Predictions of a model fitted to DFT for known or invented materials:

We ran ML-DFT (r2SCAN) on Ga6PtMg2 (P-3m1, #164) and found that its permittivity at 633 nm (ε1) is -14.2. We ran ML-DFT (r2SCAN) on AgRhMgSr (P4_2/m, #84) and found that its interband ε2 (1.25 eV) is 21.8.